Estimates for ideal, clean interfaces

ML-r²SCAN+rVV10 gives Fm-3m LaSe(100) on R-3m RbSmS2(10-14) (remark: this method failed a lab check: work of separation) a work of separation of 1.3 J/m2.

ML-r²SCAN+rVV10 gives the Ta-terminated Ta$_2$AlC(0001) (211 MAX structure)–Rh(111) interface (remark: this method has passed no lab check, and failed one on pairs that react) a work of separation of 6.2 J/m2.

ML-r²SCAN+rVV10 predicts that an ErMg(111)/Ag(111) junction has a work of separation of 2.3 J/m2.

ML-r²SCAN+rVV10 gives the CaZrO$_3$(001) (orthorhombic perovskite structure)–Al(001) interface (remark: this method failed a lab check: a work of adhesion's change between two substrates) a work of separation of 1.4 J/m2.

ML-r²SCAN+rVV10 gives I4/mcm Ta2Ni(211) on P212121 GeF2(011) (remark: this method failed a lab check: work of separation) a work of separation of 2.8 J/m2.

ML-r²SCAN+rVV10 predicts that P63/mmc NiAs(10-10) on P-31m Ta2N(10-10) has a work of separation of 2.9 J/m2.

ML-r²SCAN+rVV10 predicts that an YNiBi(100)/LuN(100) junction has a work of separation of 1.2 J/m2.

ML-r²SCAN+rVV10 gives Cmcm ScGe(001) on R-3m CuInO2(01-12) (remark: this method failed a lab check: work of separation) a work of separation of 1.5 J/m2.

ML-r²SCAN+rVV10 predicts that the MgTiO$_3$(0001) (ilmenite structure)–Zn(0001) interface (remark: this method failed a lab check: a work of adhesion's change between two substrates) has a work of separation of 0.7 J/m2.

ML-r²SCAN+rVV10 gives a monoclinic MoTe$_2$(001)/SrNiF$_6$(10$\bar{1}$0) junction (remark: this method failed a lab check: work of separation) a work of separation of 0.5 J/m2.

ML-r²SCAN+rVV10 gives a CuAu$_3$(111)/SnSe$_2$(0001) junction (remark: this method failed a lab check: work of separation) a work of separation of 0.9 J/m2.

ML-r²SCAN+rVV10 predicts that a RbAu(110)/Sr$_3$GeO(100) junction has a work of separation of 0.7 J/m2.

ML-r²SCAN+rVV10 gives an Au(111)/Ba$_2$ZrO$_4$(001) junction (remark: this method failed a lab check: work of separation) a work of separation of 0.7 J/m2.

ML-r²SCAN+rVV10 predicts that an Ir(111)/Ir$_2$P(100) junction has a work of separation of 5.3 J/m2.

ML-r²SCAN+rVV10 predicts that a Li$_3$NbO$_4$(110)/Ag$_2$SO$_4$(011) junction has a work of separation of 0.8 J/m2.

ML-r²SCAN+rVV10 predicts that a NbRh$_3$(111)/Rh(110) junction has a work of separation of 4.5 J/m2.

ML-r²SCAN+rVV10 predicts that a CuInSe$_2$(110)/BiInO$_3$(100) junction has a work of separation of 1 J/m2.

ML-r²SCAN+rVV10 gives a CoGe(110)/Al(110) junction a work of separation of 3 J/m2.

ML-r²SCAN+rVV10 predicts that a RbTmS$_2$(10$\bar{1}$1)/NaF(100) junction has a work of separation of 0.2 J/m2.

ML-r²SCAN+rVV10 predicts that a Co$_2$FeGa(111)/SrY$_2$O$_4$(100) junction (remark: this method failed a lab check: work of separation) has a work of separation of 1.3 J/m2.

ML-r²SCAN+rVV10 gives a Ni$_3$Si(111)/GeSb$_2$Te$_4$(0001) junction (remark: this method failed a lab check: work of separation) a work of separation of 1.3 J/m2.

ML-r²SCAN+rVV10 predicts that a TiAl(101)/hexagonal CdSe(10$\bar{1}$0) junction (remark: this method failed a lab check: work of separation) has a work of separation of 1.4 J/m2.

ML-r²SCAN+rVV10 predicts that a PrH$_2$(110)/YMg(110) junction has a work of separation of 1.7 J/m2.

ML-r²SCAN+rVV10 gives a TiAlN$_2$(001) [rock salt (100)]/SrHfO$_3$(101) junction (remark: this method failed a lab check: work of separation) a work of separation of 2.9 J/m2.